Estimates for ideal, clean interfaces

film of P6₃/mmc Sr(0001) on I4/mcm TlInTe₂(100) by surrogate r2SCAN+rVV10 (remark: this method failed a lab check: work of separation) => work of separation W_sep 1.27 J/m^2
film of I4/mmm In(101) on Fm3̄m PbS(100) by surrogate r2SCAN+rVV10 (remark: this method failed a lab check: work of separation) => work of separation W_sep 0.62 J/m^2